Estimated by a model fitted to DFT

Formula & Functional & Remark & Result \\
\hline
P63/mmc Mg(10-11) on Pnma SrNbO3(100) & ML-estimated r²SCAN+rVV10 & - & work of interfacial separation 1.12 J/m2 \\
AuSn(10-11) [P63/mmc] on ZnP2(001) [P43212] & ML-estimated r²SCAN+rVV10 & this method failed a lab check: work of separation & work of interfacial separation 0.88 J/m2 \\
Ga2AsP(100) [P-4m2] [zincblende (110)] on Cu3VS4(110) [P-43m] & ML-estimated r²SCAN+rVV10 & - & work of interfacial separation 1.02 J/m2 \\
Nb2GaC(0001) [P63/mmc] on Bi2SiO5(100) [Cmc21] & ML-estimated r²SCAN+rVV10 & this method failed a lab check: work of separation & work of interfacial separation 4.27 J/m2 \\
SiO2(10-11) [P3221] on NaHF2(01-12) [R-3m] & ML-estimated r²SCAN+rVV10 & - & work of interfacial separation 1.72 J/m2 \\
Rb3AuO(110) [Pm-3m] on LaFeO3(100) [Pnma] & ML-estimated r²SCAN+rVV10 & - & work of interfacial separation 0.88 J/m2 \\
YB12(110) [Fm-3m] on Pd4S(100) [P-421c] & ML-estimated r²SCAN+rVV10 & - & work of interfacial separation 3.62 J/m2 \\
I41/amd MoB(001) on P-3m1 SnS2(0001) & ML-estimated r²SCAN+rVV10 & this method failed a lab check: work of separation & work of interfacial separation 1.61 J/m2 \\
Cr(100) [Im-3m] on LaCuO2(01-12) [R-3m] & ML-estimated r²SCAN+rVV10 & this method failed a lab check: work of separation & work of interfacial separation 1.66 J/m2 \\
I4/mmm MoSi2(001) on Im-3m Cr(110) & ML-estimated r²SCAN+rVV10 & - & work of interfacial separation 3.8 J/m2 \\
Pm-3m YPt3(100) on Cmcm CaAg(111) & ML-estimated r²SCAN+rVV10 & - & work of interfacial separation 3.27 J/m2 \\
Ru7B3(11-20) [P63mc] on InBr(110) [Cmcm] & ML-estimated r²SCAN+rVV10 & this method failed a lab check: work of separation & work of interfacial separation 1.73 J/m2 \\
PtCoO2(01-12) [R-3m] on V2C(010) [Pbcn] & ML-estimated r²SCAN+rVV10 & - & work of interfacial separation 3.68 J/m2 \\
P-3m1 Sc2C(10-10) on Fm-3m NaCl(100) & ML-estimated r²SCAN+rVV10 & this method failed a lab check: work of separation & work of interfacial separation 0.53 J/m2 \\
Ac(111) [Fm-3m] on Ta2AlC(0001) [P63/mmc] & ML-estimated r²SCAN+rVV10 & - & work of interfacial separation 3.02 J/m2 \\
Cr2AlC(0001) [P63/mmc] on ThRh3(100) [Pm-3m] & ML-estimated r²SCAN+rVV10 & - & work of interfacial separation 5.83 J/m2 \\
P6/mmm MgB2(0001) on Fm-3m LuS(100) & ML-estimated r²SCAN+rVV10 & - & work of interfacial separation 3.41 J/m2 \\
TaTe2(20-1) [C2/m] on VIr3(111) [Pm-3m] & ML-estimated r²SCAN+rVV10 & - & work of interfacial separation 1.51 J/m2 \\
Ir(110) [Fm-3m] on Ta2C(10-10) [P-3m1] & ML-estimated r²SCAN+rVV10 & - & work of interfacial separation 7.05 J/m2 \\
Im-3m Li(110) on Cmcm Pd3Te2(010) & ML-estimated r²SCAN+rVV10 & - & work of interfacial separation 2.09 J/m2 \\
Ru(10-11) [P63/mmc] on NbSe3(001) [P21/m] & ML-estimated r²SCAN+rVV10 & - & work of interfacial separation 2.59 J/m2 \\
V2GaC(0001) [P63/mmc] on Ru(10-11) [P63/mmc] & ML-estimated r²SCAN+rVV10 & - & work of interfacial separation 6.29 J/m2 \\
PtCoO2(0001) [R-3m] on Rb2PbCl6(111) [Fm-3m] & ML-estimated r²SCAN+rVV10 & this method failed a lab check: work of separation & work of interfacial separation 2.08 J/m2 \\
Ni(111)/Pd2Si(10−11) & ML-estimated r²SCAN+rVV10 & this method has passed no lab check, and failed one on pairs that react & work of separation (WoS) 3.18 J/m2 \\
CoSi(111) [P213] on Pt2Ge3(100) [Pnma] & ML-estimated r²SCAN+rVV10 & - & work of interfacial separation 3.56 J/m2 \\
HfSe3(001) [P21/m] on ZrCoBi(110) [F-43m] & ML-estimated r²SCAN+rVV10 & - & work of interfacial separation 1.32 J/m2 \\
GaAs(110) [F-43m] on NdRhO3(001) [Pnma] & ML-estimated r²SCAN+rVV10 & - & work of interfacial separation 1.69 J/m2 \\
TiGe2(001) [Fddd] on SiO2(101) [I-42d] & ML-estimated r²SCAN+rVV10 & this method failed a lab check: work of separation & work of interfacial separation 2.06 J/m2 \\
Na3OCl(110) [Pm-3m] on ZnRh2O4(110) [Fd-3m] & ML-estimated r²SCAN+rVV10 & - & work of interfacial separation 2 J/m2 \\
ZrRu(100) [Pm-3m] on YIr2(100) [Fd-3m] & ML-estimated r²SCAN+rVV10 & - & work of interfacial separation 4.6 J/m2 \\
Li(110) [Im-3m] on ZnSb(001) [Pbca] & ML-estimated r²SCAN+rVV10 & this method failed a lab check: work of separation & work of interfacial separation 1.31 J/m2 \\
Nb5Te4(110) [I4/m] on Sb(0001) [R-3m] & ML-estimated r²SCAN+rVV10 & - & work of interfacial separation 0.33 J/m2 \\